Estimated by a model fitted to DFT

1. Pm-3m Ni3Si(110) on Pm-3m FeNi3(100): ML-estimated r2SCAN+rVV10 work of separation 5.09 J/m²
2. HfB$_{12}$(111) on BaF$_2$(111): ML-estimated r2SCAN+rVV10 (remark: this method failed a lab check: work of separation) work of separation 0.73 J/m²
3. Cmcm TiSi2(021) on I-42m Cu2ZnGeSe4(101): ML-estimated r2SCAN+rVV10 (remark: this method failed a lab check: work of separation) work of separation 1.24 J/m²
4. Nb$_5$B$_6$(010) on BeO(11-20): ML-estimated r2SCAN+rVV10 (remark: this method failed a lab check: work of separation) work of separation 2.15 J/m²
5. Co$_2$FeAl(110) on Rh(110): ML-estimated r2SCAN+rVV10 work of separation 4.32 J/m²
6. Ni$_3$Si(110) on Co$_2$FeAl(111): ML-estimated r2SCAN+rVV10 work of separation 5.14 J/m²
7. Pm-3m LaCd(100) on R3c BiFeO3(11-20): ML-estimated r2SCAN+rVV10 (remark: this method failed a lab check: work of separation) work of separation 4.19 J/m²
8. SrF$_2$(111) on Ag$_2$BaSnS$_4$(010): ML-estimated r2SCAN+rVV10 work of separation 0.31 J/m²
9. ScSe(100) on Cr$_5$B$_3$(001): ML-estimated r2SCAN+rVV10 work of separation 2.85 J/m²
10. PdHg(101) on Sr$_3$P$_4$(010): ML-estimated r2SCAN+rVV10 (remark: this method failed a lab check: work of separation) work of separation 1.09 J/m²
11. RbHoO$_2$(0001) on Pd$_3$P$_2$S$_8$(0001): ML-estimated r2SCAN+rVV10 work of separation 0.56 J/m²
12. In(101) on AlAs(110): ML-estimated r2SCAN+rVV10 (remark: this method failed a lab check: work of separation) work of separation 0.73 J/m²
13. P4/mmm TiAl(001) on R3m KBrO3(11-20): ML-estimated r2SCAN+rVV10 (remark: this method failed a lab check: work of separation) work of separation 7.85 J/m²
14. BP(110) on SnS(100): ML-estimated r2SCAN+rVV10 work of separation 0.45 J/m²
15. Pm-3m LuMg(100) on P63mc AlN(10-10): ML-estimated r2SCAN+rVV10 (remark: this method failed a lab check: work of separation) work of separation 2.48 J/m²
16. CaZn$_2$P$_2$(0001) on rhombohedral LaAlO$_3$(10-11): ML-estimated r2SCAN+rVV10 work of separation 0.85 J/m²
17. Ca(100) on SrHBr(001): ML-estimated r2SCAN+rVV10 (remark: this method failed a lab check: work of separation) work of separation 0.25 J/m²
18. LaRh$_2$(100) on FeNi(001): ML-estimated r2SCAN+rVV10 work of separation 3.53 J/m²
19. Ti$_2$GaC(0001) on Mo$_2$B(101): ML-estimated r2SCAN+rVV10 work of separation 4.83 J/m²
20. MgB$_2$(10-11) on Ba$_2$BiSbO$_6$(11-20): ML-estimated r2SCAN+rVV10 (remark: this method failed a lab check: work of separation) work of separation 2.5 J/m²
21. Fm-3m Au(100) on P-421c Pd4Se(001): ML-estimated r2SCAN+rVV10 work of separation 2.87 J/m²
22. TaS$_3$(10-2) on LiOH(001): ML-estimated r2SCAN+rVV10 (remark: this method failed a lab check: work of separation) work of separation 0.19 J/m²
23. ZrN(100) on CuSe$_2$(101): ML-estimated r2SCAN+rVV10 work of separation 2.17 J/m²
24. Ni$_3$Ge(110) on MgSe(100): ML-estimated r2SCAN+rVV10 (remark: this method failed a lab check: work of separation) work of separation 1.73 J/m²
25. NdCd(111) on In(110): ML-estimated r2SCAN+rVV10 work of separation 1.92 J/m²
26. LaCuO$_3$(11-20) on Ti(10-11): ML-estimated r2SCAN+rVV10 work of separation 8.02 J/m²
27. VTc(111) on LuIr$_2$(100): ML-estimated r2SCAN+rVV10 work of separation 4.75 J/m²
28. Si(110) on TiS$_3$(10-1): ML-estimated r2SCAN+rVV10 work of separation 1.72 J/m²
29. MoGe$_2$(001) on LaMg$_2$(110): ML-estimated r2SCAN+rVV10 work of separation 2.8 J/m²
30. TaN(10-10) (P-62m) on LiO(11-20): ML-estimated r2SCAN+rVV10 (remark: this method failed a lab check: work of separation) work of separation 5.95 J/m²
31. 1T'-MoTe$_2$(001) on W$_2$C(111): ML-estimated r2SCAN+rVV10 work of separation 1.66 J/m²
32. Ni$_3$N(0001) on NbAs(103): ML-estimated r2SCAN+rVV10 work of separation 3.26 J/m²